Surrogate-model predictions for known or invented materials (not simulated directly).

Q: What does ML-r2SCAN give for YTi4As6 (space group R3m)?
A: The imaginary dielectric function ε$_{2}$ (interband only) at 0.75 eV is 28.5.

Task: estimate the ML-r2SCAN+rVV10 result for MgIn4Bi2 (space group Cmmm).
Answer: imaginary dielectric function ε$_{2}$ (interband only) at 0.75 eV 75

Q: What does ML-r2SCAN give for Mg$_{3}$PdPt (space group Cmcm, no. 63)?
A: The imaginary dielectric function ε$_{2}$ (interband only) at 0.75 eV is 46.9.

Task: estimate the ML-r2SCAN result for Au$_{3}$Ge$_{2}$K$_{2}$ (space group P6$_{3}$/mmc, no. 194).
Answer: imaginary dielectric function ε$_{2}$ (interband only) at 0.75 eV 12.6

Q: What does ML-r2SCAN give for Mo$_{4}$Ni$_{12}$Tb (space group Im-3, no. 204)?
A: The imaginary dielectric function ε$_{2}$ (interband only) at 0.75 eV is 70.

Q: What does ML-r2SCAN give for MoNbTaTi (space group Imm2, no. 44)?
A: The imaginary dielectric function ε$_{2}$ (interband only) at 0.75 eV is 63.

Q: What does ML-r2SCAN give for Cr$_{4}$MnRh$_{15}$ (space group P4/mmm, no. 123)?
A: The imaginary dielectric function ε$_{2}$ (interband only) at 0.75 eV is 81.

Q: What does ML-r2SCAN give for CuSn$_{2}$Yb (space group Cmcm, no. 63)?
A: The imaginary dielectric function ε$_{2}$ (interband only) at 0.75 eV is 50.3.

Q: What does ML-r2SCAN give for InPdSnSrZn (space group P4/nmm, no. 129)?
A: The imaginary dielectric function ε$_{2}$ (interband only) at 0.75 eV is 29.8.

Task: estimate the ML-r2SCAN result for InLa$_{2}$Rh$_{2}$SnZn$_{2}$ (space group R3m, no. 160).
Answer: imaginary dielectric function ε$_{2}$ (interband only) at 0.75 eV 43.4

Task: estimate the ML-r2SCAN+rVV10 result for La3TiSb5 (space group Imm2).
Answer: imaginary dielectric function ε$_{2}$ (interband only) at 0.75 eV 22.2

Q: What does ML-r2SCAN give for Tc3Sc3Mn2 (space group Pmmm)?
A: The imaginary dielectric function ε$_{2}$ (interband only) at 0.75 eV is 55.

Q: What does ML-r2SCAN give for V5Au2N (space group Pbam)?
A: The imaginary dielectric function ε$_{2}$ (interband only) at 0.75 eV is 47.7.

Q: What does ML-r2SCAN give for Cu$_{2}$In$_{3}$Mg$_{3}$Ru (space group P-62m, no. 189)?
A: The imaginary dielectric function ε$_{2}$ (interband only) at 0.75 eV is 64.

Task: estimate the ML-r2SCAN result for IrPt$_{2}$V$_{3}$ (space group Imma, no. 74).
Answer: imaginary dielectric function ε$_{2}$ (interband only) at 0.75 eV 41.5

Task: estimate the ML-r2SCAN result for AuFe$_{3}$Ga$_{4}$ (space group P4/mmm, no. 123).
Answer: imaginary dielectric function ε$_{2}$ (interband only) at 0.75 eV 42.3

Task: estimate the ML-r2SCAN result for FeMn$_{9}$Ti$_{2}$ (space group P4/mmm, no. 123).
Answer: imaginary dielectric function ε$_{2}$ (interband only) at 0.75 eV 38.6

Task: estimate the ML-r2SCAN result for C$_{6}$Nb$_{5}$Pd$_{2}$ScSr$_{3}$ (space group P1, no. 1).
Answer: imaginary dielectric function ε$_{2}$ (interband only) at 0.75 eV 36.4

Q: What does ML-r2SCAN give for BeCo$_{4}$Si$_{8}$ (space group Pm-3m, no. 221)?
A: The imaginary dielectric function ε$_{2}$ (interband only) at 0.75 eV is 31.3.

Q: What does ML-r2SCAN give for Pd$_{4}$Sn$_{7}$Y$_{3}$ (space group C2/m, no. 12)?
A: The imaginary dielectric function ε$_{2}$ (interband only) at 0.75 eV is 54.

Task: estimate the ML-r2SCAN result for Au$_{4}$Nb$_{6}$Pt$_{8}$Sn$_{2}$Ti (space group R3m, no. 160).
Answer: imaginary dielectric function ε$_{2}$ (interband only) at 0.75 eV 32.0

Q: What does ML-r2SCAN give for IrOsTi$_{3}$ (space group Pnc2, no. 30)?
A: The imaginary dielectric function ε$_{2}$ (interband only) at 0.75 eV is 32.2.

Task: estimate the ML-r2SCAN result for Ag$_{5}$Ba$_{2}$Rh$_{3}$ (space group P-4m2, no. 115).
Answer: imaginary dielectric function ε$_{2}$ (interband only) at 0.75 eV 34.3

Task: estimate the ML-r2SCAN result for Au$_{2}$CoPd$_{9}$ (space group P4/mmm, no. 123).
Answer: imaginary dielectric function ε$_{2}$ (interband only) at 0.75 eV 62

Task: estimate the ML-r2SCAN result for Sr2Ir2Si (space group C2/c).
Answer: imaginary dielectric function ε$_{2}$ (interband only) at 0.75 eV 26.4

Task: estimate the ML-r2SCAN result for Y4Al8FeCu6Rh (space group P1).
Answer: imaginary dielectric function ε$_{2}$ (interband only) at 0.75 eV 55

Q: What does ML-r2SCAN give for AuHf$_{4}$Zn (space group Pmn2$_{1}$, no. 31)?
A: The imaginary dielectric function ε$_{2}$ (interband only) at 0.75 eV is 40.2.

Task: estimate the ML-r2SCAN result for Cu$_{3}$TaZn (space group Cmcm, no. 63).
Answer: imaginary dielectric function ε$_{2}$ (interband only) at 0.75 eV 45.6

Task: estimate the ML-r2SCAN result for AlBa$_{3}$Cu$_{12}$In$_{6}$ (space group Pmmn, no. 59).
Answer: imaginary dielectric function ε$_{2}$ (interband only) at 0.75 eV 55

Task: estimate the ML-r2SCAN result for Ga$_{2}$SiSnSr$_{3}$ (space group Imm2, no. 44).
Answer: imaginary dielectric function ε$_{2}$ (interband only) at 0.75 eV 5.8

Task: estimate the ML-r2SCAN result for Pt$_{5}$RhRu$_{6}$ (space group Immm, no. 71).
Answer: imaginary dielectric function ε$_{2}$ (interband only) at 0.75 eV 128

Q: What does ML-r2SCAN give for Al$_{2}$Ca$_{5}$In (space group I4/mcm, no. 140)?
A: The imaginary dielectric function ε$_{2}$ (interband only) at 0.75 eV is 34.3.